Machine-learning estimates, not calculations

Task: estimate the ML-estimated r2SCAN+rVV10 result for trigonal Ge₂Sb₂Te₅(0001)/hexagonal LaSeF(101̄2).
Answer: work of separation 0.41 J/m²